Estimates, from a fitted model

ML-estimated enthalpy of formation [eV atom⁻¹]:
Li10ZnSb4 = -0.66
FeBrO = -1.25
NaInTe3O8 = -1.41
K4Cr3PSe8 = -0.94
Na3Ag22 = -0.03
Ge3H2O7 = -1.73
NaGe2 = -0.13
V2SiO7 = -2.52
HfNF = -2.82
TlTe2Br5 = -0.51
PCo5 = -0.22
O5S2 = -1.18
BeMoO4 = -2.32
Co0.2Cu0.8S0.89 = -0.34
Mn7V3 = -0.20
Ag12Nb4Se13 = -0.41
N2Cl = 0.34
WCl3 = -0.96
Co6Sb4As2PdF36 = -2.21
Al2GeO5 = -2.93
EuNi6 (Pm-3m) = -0.17
Rb2PdBr4 = -1.41
SrSiF6 = -3.81
Ni2RhO = -0.47